Estimates from a network trained on simulations for real and hypothetical materials.

- amorphous Ge35Mg32Te33: ML-r2SCAN (remark: a learned potential made the glass) static relative permittivity εr 19.1
- Mg9Pd11Ga4 [Cmmm]: ML-r2SCAN K0 107 GPa